Machine-learning estimates, not calculations

Sc(0001) on Sc2Si2O7(110) (thortveitite structure); estimated r2SCAN+rVV10 (remark: this method failed a lab check: a work of adhesion's change between two substrates); interfacial cleavage energy: 1.59 J/m^2
tetragonal MoSi2 (110) with an orthorhombic MoP2 (111) overlayer; estimated r2SCAN+rVV10; work of separation (WoS): 2.97 J/m^2
Pm-3m ZrRh3(100) on Pm-3m VTc(110); estimated r2SCAN+rVV10; work of separation (WoS): 5.22 J/m^2
L12 HfIr3 (100) with a cubic Co2MnGa (100) overlayer; estimated r2SCAN+rVV10; work of separation (WoS): 6.71 J/m^2
D8m V5Si3 (101) with a tetragonal W5Si3 (101) overlayer; estimated r2SCAN+rVV10; work of separation (WoS): 5.6 J/m^2
P63/m Ti3Se4(10-10) on Fm-3m Fe3Al(111); estimated r2SCAN+rVV10; work of separation (WoS): 1.88 J/m^2
cubic Co2MnSi (211) with a L12 HfIr3 (100) overlayer; estimated r2SCAN+rVV10; work of separation (WoS): 4.96 J/m^2
P4/mbm Nb3B2(110) on Fddd TiGe2(010); estimated r2SCAN+rVV10; work of separation (WoS): 3.38 J/m^2
NaCl-type LaBi (100) with an α-Al (100) overlayer; estimated r2SCAN+rVV10; work of separation (WoS): 1.14 J/m^2
4H SiC (10-10) with a face-centered cubic Ni (110) overlayer; estimated r2SCAN+rVV10 (remark: this method failed a lab check: work of separation); work of separation (WoS): 3.72 J/m^2
hexagonal TaS2 (0001) with an orthorhombic Pd3Te2 (010) overlayer; estimated r2SCAN+rVV10; work of separation (WoS): 0.91 J/m^2
orthorhombic CaTi2O4 (010) with a bcc Na (110) overlayer; estimated r2SCAN+rVV10; work of separation (WoS): 0.95 J/m^2
orthorhombic BaH2 (100) with a hexagonal Zr (10-10) overlayer; estimated r2SCAN+rVV10 (remark: this method failed a lab check: work of separation); work of separation (WoS): 1.67 J/m^2
Pnma IrSi(101) on Fm-3m NaH(100); estimated r2SCAN+rVV10 (remark: this method failed a lab check: work of separation); work of separation (WoS): 1.01 J/m^2
rhombohedral Ni3C (11-23) with an α-MoGe2 (101) overlayer; estimated r2SCAN+rVV10; work of separation (WoS): 3.5 J/m^2
bcc Mo (110) with a hexagonal TaSi2 (0001) overlayer; estimated r2SCAN+rVV10; work of separation (WoS): 4.95 J/m^2
Pm-3m HoTl(111) on Pnnm FeAs2(001); estimated r2SCAN+rVV10 (remark: this method failed a lab check: work of separation); work of separation (WoS): 2.66 J/m^2
C2/m As2Te3(201) on Fm-3m MnS(100); estimated r2SCAN+rVV10; work of separation (WoS): 0.42 J/m^2
monoclinic BiSe2 (100) with a cubic CaSe (100) overlayer; estimated r2SCAN+rVV10; work of separation (WoS): 0.51 J/m^2
cubic CdF2 (110) with a cubic ScPd3 (111) overlayer; estimated r2SCAN+rVV10 (remark: this method failed a lab check: work of separation); work of separation (WoS): 1.67 J/m^2
orthorhombic Ag2SeO4 (011) with a mullite-type Bi2Al4O9 (100) overlayer; estimated r2SCAN+rVV10; work of separation (WoS): 0.81 J/m^2
enargite Cu3AsS4 (110) with an α-W (100) overlayer; estimated r2SCAN+rVV10 (remark: this method failed a lab check: work of separation); work of separation (WoS): 3.38 J/m^2
Pm-3m NbO(100) on Pnma LaAsTe(101); estimated r2SCAN+rVV10 (remark: this method failed a lab check: work of separation); work of separation (WoS): 1.63 J/m^2
rhombohedral CuGaO2 (01-12) with a P-AuBr (001) overlayer; estimated r2SCAN+rVV10; work of separation (WoS): 0.31 J/m^2